* In2ZnSiN4(010) slab (#33): an ML model of the study of adsorption in HSE06 (starting from r2SCAN's structures) adsorption energy of OH by HSE06 0.53 eV
* Cu9LaP4(001) slab (#140): ML-RPBE adsorption energy of C by RPBE 3.18 eV